Approximate values from a learned model for real and hypothetical materials (not first-principles results):

Calculations on the O vacancy (V_O) in sodium antimonate [#161] with ML-DD-RSH-CAM (remark: further charges may be stable) yield a (0/+) thermodynamic transition level above the valence band edge of 3.8 eV.